Task: estimate the ML-hybrid DFT (HSE06) result for IrCr3Te8 (space group C2/m).
Answer: predicted energy gap 0.00 eV

Q: What does ML-DD-r2SCANH with spin-orbit coupling give for In2AgPS2 (space group P-1)?
A: The predicted energy gap is 1.47 eV.

Task: estimate the ML-hybrid DFT (HSE06) result for CdYCsF6 (space group P312).
Answer: predicted energy gap 7.06 eV

Task: estimate the ML-hybrid DFT (HSE06) result for KCeTe2 (space group R-3m).
Answer: predicted energy gap 2.56 eV

Q: What does ML-hybrid DFT (HSE06) give for Al2Ce3Ac9Te10 (space group Pm)?
A: The predicted energy gap is 0.00 eV.

Task: estimate the ML-G0W0 with spin-orbit coupling result for Si3GeTe4 (space group R3m).
Answer: predicted energy gap 0.31 eV

Task: estimate the ML-hybrid DFT (HSE06) result for Nb2CoIrSn2 (space group Pm).
Answer: predicted energy gap 1.22 eV

Task: estimate the ML-hybrid DFT (HSE06) result for Ti3H14N2O11S2U (space group P-1).
Answer: predicted energy gap 3.52 eV

Q: What does ML-G0W0 with spin-orbit coupling give for TaScBa2S6 (space group R-3m)?
A: The predicted energy gap is 1.04 eV.

Q: What does ML-hybrid DFT (HSE06) give for Ba8RhPt2Zn (space group P2/m)?
A: The predicted energy gap is 0.00 eV.

Q: What does ML-GW (G0W0@r2SCAN) give for Be3Cs4As2S2 (space group Cccm)?
A: The predicted energy gap is 2.91 eV.

Task: estimate the ML-GW (G0W0@HSE06) result for In2Ga3Si2Sb4As (space group I-42d).
Answer: predicted energy gap 0.90 eV

Task: estimate the ML-DD-RSH-CAM with spin-orbit coupling result for ZnCa4O5 (space group C2/m).
Answer: predicted energy gap 6.53 eV

Q: What does ML-hybrid DFT (HSE06) give for SnNiRb2K2Te4 (space group P2_1/m)?
A: The predicted energy gap is 1.57 eV.

Q: What does ML-hybrid DFT (HSE06) give for WPb7Se16 (space group I4/mcm)?
A: The predicted energy gap is 0.09 eV.

Q: What does ML-hybrid DFT (HSE06) give for K2TeO2F4 (space group I4/m)?
A: The predicted energy gap is 5.28 eV.

Q: What does ML-hybrid DFT (HSE06) give for WPbAgPO6 (space group R3)?
A: The predicted energy gap is 3.07 eV.

Q: What does ML-hybrid DFT (HSE06) give for C8H8P6O3 (space group P-1)?
A: The predicted energy gap is 3.97 eV.

Q: What does ML-hybrid DFT (HSE06) give for V8Ni11O32 (space group P-1)?
A: The predicted energy gap is 1.45 eV.

Q: What does ML-hybrid DFT (HSE06) give for Sn4Sc6Y5Se8 (space group Pmm2)?
A: The predicted energy gap is 0.00 eV.

Q: What does ML-hybrid DFT (HSE06) give for Nb2BaRa2O8 (space group C2/c)?
A: The predicted energy gap is 5.96 eV.

Task: estimate the ML-hybrid DFT (HSE06) result for CdCs2Ge4 (space group F-43m).
Answer: predicted energy gap 1.49 eV

Q: What does ML-hybrid DFT (HSE06) give for Y6InGaSe12 (space group Cmc21)?
A: The predicted energy gap is 2.17 eV.

Task: estimate the ML-hybrid DFT (HSE06) result for C8H18N3SeNb (space group P-1).
Answer: predicted energy gap 3.26 eV